Estimates for ideal, clean interfaces

Compound	Method	Remark	Work of separation W_sep [J m⁻²]
orthorhombic ZrSi (001) deposited on B2 PrCd (100)	ML-estimated r²SCAN+rVV10	-	2.18
triclinic Te3SeO8 (001) deposited on rhombohedral BaTiO3 (11-20)	ML-estimated r²SCAN+rVV10	-	0.5
monoclinic TaAs2 (10-1) deposited on cubic YZn (111)	ML-estimated r²SCAN+rVV10	-	2.71
hexagonal LiO (10-12) deposited on tetragonal CdZnTe2 (100) [zincblende (110)]	ML-estimated r²SCAN+rVV10	-	0.78
B1 NdS (100) deposited on C15 PrPt2 (100)	ML-estimated r²SCAN+rVV10	-	1.93
Pm-3m YAg(100) on P63/mmc WSe2(0001)	ML-estimated r²SCAN+rVV10	this method failed a lab check: work of separation	1.3
cubic VN (100) deposited on tetragonal NbAs (101)	ML-estimated r²SCAN+rVV10	-	1.51
I4/mmm TiAl3(001) on F-43m BeTe(110)	ML-estimated r²SCAN+rVV10	this method failed a lab check: work of separation	1.41